Values estimated by a neural network for real and hypothetical materials (not calculations):

[ML-r²SCAN] tetragonal Fe2RhB2(112) (space group No. 127): workfunction = 4.8 eV
[ML-r²SCAN] amorphous Pb48C34Si18 oxynitride with 16% N (remark: a learned potential made the glass): ε_s = 15
[ML-r2SCAN with HSE06 band edges] trigonal MgZn7O8 (space group No. 156), interstitial Li (Li_i) (remark: further charges may be stable): transition level ε(+1/0) measured from the VBM = 2.8 eV
[ML-r²SCAN] tetragonal CsKAu4P2 (space group No. 119): average LTC at 300 K excluding isotope scattering, from r2SCAN Boltzmann transport calculations = 0.6 W/m·K
[ML-r2SCAN+rVV10] triclinic C4SeSO14(21-1) (space group No. 2): ionization potential (IP) = 8.5 eV
[ML-r2SCAN+rVV10] rhombohedral AsPb2WS5 (space group No. 166): estimated band gap = 0.0 eV
[an ML model of a dielectric-dependent hybrid+SOC] β-Al0.25In0.5Ga1.25O3/β-AlGaO3 on β-Ga2O3(−201) (remark: this method failed a lab check): barrier height for holes going from β-Al0.25In0.5Ga1.25O3 to β-AlGaO3 = 0.5 eV
[ML-r²SCAN] amorphous SiO2/HfO2 with an oxide layer of 50% Mo and 50% Y (remark: a learned potential made the glass; this method failed a lab check; the HfO2 is largely crystalline): change in threshold voltage = -0.26 V